Neural-network predictions for known or invented materials:

We ran ML-r2SCAN+rVV10 with HSE06 band edges on Cu(001) on AlF3(10−10) (rhombohedral trifluoride structure) and found that its φ_Bn is 2.31 eV. We ran ML-r2SCAN+rVV10 on Sc2SnTe4 in C2/m, #12 (300 K) and found that its lattice thermal conductivity without isotope scattering is 1.33 W/mK. We ran ML-r²SCAN on Eu(AlH4)3 in Fm-3c, #226 and found that its conduction-band effective mass is 5.9 m_e. We ran ML-r2SCAN+rVV10 with HSE06 band edges on Re (0001) on BaSiN2 (010) (remark: this method failed a lab check) and found that its φ_Bn is 3.69 eV. When Pt (001)/SrF2 (111) is calculated with ML-r2SCAN+rVV10 with HSE06 band edges, the φ_Bn is 4.63 eV. When HgCd2S3 in I-4m2, #119 (temperature: 300) is calculated with ML-r2SCAN+rVV10, the Tr(κ_L)/3 of the isotopically pure material at 300 K (BTE, r2SCAN functional) is 1.21 W/mK. When the NiAs2/GaSb (001) metal-semiconductor junction is calculated with ML-r²SCAN, the energy per unit interface area is 0.83 J m⁻². When a (110) slab of AlF5 in I4/m, #87 is calculated with ML-r2SCAN+rVV10, the surface energy is 0.41 J m⁻². We ran ML-HSE06+SOC on In0.4375Ga0.5625As/ZnTe on InP(001) (remark: this method failed a lab check) and found that its CBM of ZnTe relative to In0.4375Ga0.5625As is 1.36 eV. We ran ML-r2SCAN+rVV10 with HSE06 band edges on TaN (10-10) (P-62m) on Hg2O3 (10-1) (P2_1/c) (remark: this method failed a lab check) and found that its φ_Bn is 0.30 eV. We ran ML-r²SCAN on the Si–P antisite pair in silicon diphosphide in C2/c, #15 (charge: 0) and found that its site-exchange energy for two neighboring atoms is 1.79 eV. We ran ML-r²SCAN on Cd24Zn7WO32 in Cm, #8 and found that its ΔE_f is -1.27 eV per atom. We ran ML-r2SCAN+U on FeTi2NbO8 in Cmmm, #65 and found that its ΔE_f is -2.87 eV per atom. When amorphous In79Sn15Nb3Mg3 oxide is calculated with ML-r2SCAN+rVV10 (remark: a learned potential made the glass), the gravimetric density is 6.71 g cm⁻³. When melt-quenched amorphous Ni79Zr16Mo5 (at.%) is calculated with ML-r²SCAN (remark: a learned potential made the glass; the modulus is about 15% above a fully relaxed glass's), the Young's modulus (Y) is 123 GPa. We ran ML-HSE06 on a learned potential's paths on interstitial sulfur (S_i) diffusion in MgBeS2 in Pmc2_1, #26 (path: the easiest) and found that its activation barrier for hopping is 0.53 eV. When Fm-3m Cu(110) on I4/mcm BaTe2(100) is calculated with ML-r2SCAN+rVV10 with HSE06 band edges (remark: this method failed a lab check), the φ_Bn is 0.88 eV. When C4H7K3O12P2 in P-1 is calculated with ML-r2SCAN+rVV10, the conduction-band effective mass is 11.1 m_e. When TaNbNi in Ima2, #46 is calculated with ML-r²SCAN, the plasma frequency ω_p is 3.44 eV. When amorphous Al47As42Ti7B4 oxide is calculated with ML-r2SCAN with HSE06's shift (remark: a learned potential made the glass; this method failed a lab check), the predicted Tauc gap is 4.56 eV. We ran ML-r²SCAN on a (110) slab of PdPbSi in P2_13, #198 and found that its work function φ is 4.14 eV. When amorphous Hf66Pb34 oxide is calculated with ML-r²SCAN (remark: a learned potential made the glass), the DC dielectric constant is 20.9. We ran ML-r²SCAN on I dissolved in W at 900 K and found that its intergranular segregation free energy is -2.32 eV. When glassy (SiO2)0.857(Al2O3)0.114(B2O3)0.029 is calculated with ML-r2SCAN+rVV10 (remark: a learned potential made the glass), the Young's modulus (Y) is 70 GPa.